{"compound": "RbNaSiF6", "space_group": "P312", "method": "ML-r2SCAN", "optical dielectric constant": 1.86}